Task: estimate the ML-r2SCAN result for Ga<sub>2</sub>InSrSi (Imm2, orthorhombic).
Answer: compression modulus 55 GPa

Q: What does ML-r²SCAN+rVV10 give for the Ni(111)–MoTe<sub>2</sub> monolayer interface?
A: The unrelaxed interfacial cleavage energy is 1.37 J/m^2.